Estimates, from a fitted model

compound | ML-estimated lattice constant c [Angstrom]
P4/mmm Hg0.6998Cd0.2333Ba2CuO4.16, 13.40
I4/mcm Ta4.19Nb0.81Si3, 6.02
Ag2 Be1 Ge1 Te4 (I-4), 11.55
P4/nmm TbFePO, 8.10
P6/mmm Y3Ni13Br2, 8.12
Cd3 O9 Ru2 Sr1 (P6_3/mmc), 14.43
Gd1 Ir2 P2 (I4/mmm), 8.71
I4/mmm Ca0.9Sr0.1Co1.93As2, 10.93
Ba2 F2 Mn2 S1 Se2 (I4/mmm), 20.44
P6/mmm Tb2Co7B3, 8.53
Ca1 H4 Li2 (I4_1/amd), 10.21
H6 Li1 O24 Se8 Ti3 (R-3), 13.36
Ca2 Pb1 Pd2 (P4/mbm), 4.860
P6/mmm Ta0.78Ti0.22B2, 4.186
R3 CaAg2CF2, 10.83
Cd6 Ge4 Ti1 (R-3m), 11.33
Ag2 Ba1 Mg1 O8 P2 (P-3m1), 9.24
Ba6 La2 S10 (P-62c), 13.91
R-3 Ti0.3Fe1.7O3, 11.83
Cd4 O9 Ta2 (P-3c1), 14.51
Bi2 Cr1 Lu4 (I4/mcm), 7.31
P4mm SrTmFeCuO5, 7.64
I4/mmm Si2LaFe1.5Ni0.5, 11.48
Mn1 Mo2 O8 (P-3m1), 5.79